Approximate values: calculated results with some random noise added.

We consider a defect pair of Hf on the Al site and Ca on the Al site in w-AlN, for which the approximate r2SCAN acceptor ionization energy (0/-1) is 4.51 eV.
Going by approximate HSE06, the dopant energy at the interface relative to that in bulk AlN for the S-on-N substitutional defect at the interface of AlN on (0001)-oriented GaN (2D concentration of 2.85×10¹⁴ atoms per cm²) should be -0.60 eV.
For the Schottky barrier Φ_n for BN(0001) [P6_3/mmc] covered by LaRh(010) [Cmcm] (remark: this method failed a lab check: a barrier's change between two metals on one substrate), the approximate r²SCAN+rVV10 with HSE06 band edges value is about 0.67 eV.
Approximate r²SCAN+rVV10 with HSE06 band edges predicts the valence-band edge of the film above that of the substrate for HfZrO4(001) [P2_1] [ferroelectric hafnia (100)] covered by Ba4As2O(001) [I4/mmm] to be about 4.6 eV.
For the interface of Al0.5625Ga0.4375As0.8125P0.1875 with AlP0.8125Sb0.1875 on a (001) GaAs substrate, the conduction-band edge of the second layer above that of the first layer at the approximate HSE06 with spin–orbit coupling level of theory is about -0.33 eV.
The approximate HSE06 (VASP, unrelaxed) functional places the change in electron Schottky barrier height for S for Si in the film (site 1, with 3 Ge and 1 Si as neighbours) at a contact of amorphous Ti0.50(Si,Ge)0.50 on Si0.5Ge0.5, wide sample 1 at about -0.3 eV.
Entry for B substituting for Si in plane 3 (site 1, 4 Si neighbors) at the a-Ni0.50Si0.50/Si interface, sample 4: approximate r²SCAN (VASP, relaxed) segregation energy with respect to a bulk site = about -0.07 eV.
The predicted ΔE_seg per defect for the Ir Σ5(210) GB with two H interstitials (sites 1 and 2) in a 2× supercell, using approximate r²SCAN (VASP, on a learned potential's structure, coarse mesh), is -0.27 eV.
In the approximate HSE06 description of H as an interstitial at the interface of Ge on Si0.25Ge0.75(001) (1.59×10¹⁴ per cm²) (remark: the alloy is an ordered stand-in), the dopant energy at the interface relative to that in bulk Si0.25Ge0.75 is 0.2 eV.
For MgGeO3(11-1) [C2/c] covered by RbLuO2(10-14) [R-3m], approximate r²SCAN+rVV10 with HSE06 band edges gives the conduction-band edge of the film above that of the substrate as 1.28 eV.
The entry for a bilayer with CaFI on top of MoS2 records the approximate r²SCAN+rVV10 with HSE06 band edges conduction-band edge of the top layer above that of the bottom layer as 2.42 eV.
When diffusion of Pt-site Ti via Pt vacancies in fcc Pt (Fm-3m) (remark: The lowest form has the vacancy as far from the guest as the definition allows, so they may repel, and be kept together only by the definition) is treated with approximate r2SCAN, the energy barrier for three-dimensional migration is 2.22 eV.
The approximate HSE06 result for the binding energy E_b (neutral pair from neutral constituents, energy released on pairing) of a defect pair of interstitial H and N on the S site in molybdenite (MoS2) (P6_3/mmc) is about 3.5 eV.
The approximate HSE06 value of the binding energy E_b (neutral pair from neutral constituents, energy released on pairing) for a defect pair of interstitial H and Zn on the Ga site in beta-Ga2O3 (C2/m) is 3.8 eV.
[approximate HSE06] The binding energy E_b ((Hf_Al-Zn_Al)⁻¹ formed from Hf_Al⁰ + Zn_Al⁻¹, energy released on pairing) for a defect pair of Zn on the Al site and Hf on the Al site in wurtzite AlN is 0.41 eV.
The predicted work of adhesion (W_ad) for bilayer Ta3TeI7, using approximate r²SCAN+rVV10, is 0.37 J m⁻².
Question: For Sn on AlAs(001) (remark: this method failed a lab check: a barrier's change between two contacts on one III–V crystal; this method failed a lab check: a barrier's change between two nitrides or other such compounds on Si or Ge), what is the Schottky barrier Φ_n in approximate r²SCAN with HSE06 band edges? Answer: about 0.8 eV.
